Approximate values: calculated results with some random noise added.

Going by approximate r2SCAN, the highest saddle-point energy for solute jumps for diffusion of Ti-site Y via Ti vacancies in rutile TiO2 (net charge -5) (remark: The guest and the vacancy have formal charges of one sign, so they may repel, and be kept together only by the definition) should be about 1.92 eV.
Here the highest saddle-point energy for solute jumps for diffusion of Ru-site Cu via Ru vacancies in hcp Ru is given by approximate r2SCAN as 1.3 eV.
The short answer is that the approximate HSE06 highest saddle-point energy for solute jumps for diffusion of O-site F via O vacancies in tetragonal SnO (singly positive) is 1.2 eV.
Approximate HSE06 highest saddle-point energy for solute jumps for N migration by the vacancy mechanism in Si (Fd-3m, diamond-cubic, on Si's site, paired with a vacancy of Si, charge -1, unpaired electrons: 2): 2.7 eV.
Question: For diffusion of Ge-site Al via Ge vacancies in rutile GeO2 (net charge -5) (remark: The guest and the vacancy have formal charges of one sign, so they may repel, and be kept together only by the definition), what is the highest saddle-point energy for solute jumps in approximate r2SCAN? Answer: about 2.25 eV.
With the approximate r2SCAN functional, the highest saddle-point energy for solute jumps for diffusion of Si-site P via Si vacancies in C54 TiSi2 works out to about 0.3 eV.
In the approximate r2SCAN description of diffusion of Y-site La via Y vacancies in rhombohedral YOF (triply negative), the highest saddle-point energy for solute jumps is about 2.94 eV.
For diffusion of Si-site As via Si vacancies in C54 TiSi2, we find the approximate r2SCAN highest saddle-point energy for solute jumps to be about 1.03 eV.
This section concerns diffusion of O-site N via O vacancies in corundum Al2O3 (singly negative) (remark: At the highest saddle the closed shell isn't the lowest electronic state), whose highest saddle-point energy for solute jumps in approximate HSE06 is about 4.3 eV.
In this work, the highest saddle-point energy for solute jumps for diffusion of Zn-site In via Zn vacancies in zinc-blende ZnS (singly negative) at the approximate r2SCAN level is 0.7 eV.
Entry for diffusion of Al-site Sc via Al vacancies in θ-Al2O3 (triply negative): approximate r2SCAN highest saddle-point energy for solute jumps = about 1.35 eV.
When diffusion of Ga-site Sc via Ga vacancies in β-Ga2O3 (triply negative) (remark: r2SCAN's barrier changed by -0.47 eV from the smaller supercell to the larger, so it may not be converged in the cell's size) is treated with approximate r2SCAN, the highest saddle-point energy for solute jumps is about 1.7 eV.
The value we adopt for the approximate HSE06 highest saddle-point energy for solute jumps of diffusion of O-site F via O vacancies in rhombohedral AlLaO3 (singly positive) (remark: At the highest saddle the closed shell isn't the lowest electronic state) is about 2.72 eV.
Going by approximate HSE06, the highest saddle-point energy for solute jumps for diffusion of Al-site In via Al vacancies in zinc-blende AlAs (triply negative) should be 1.44 eV.
When S migration by the vacancy mechanism in ZnSe (F-43m, zinc-blende, on Se's site, paired with a vacancy of Se, charge +2) is treated with approximate r2SCAN, the highest saddle-point energy for solute jumps is about 1.53 eV.
